Estimated by a model fitted to DFT

ML-r2SCAN+rVV10 predicts that tetragonal Cu2HgSiTe4 (001) with a tetragonal BaO2 (001) overlayer has a work of separation per unit area of 0.43 J/m2.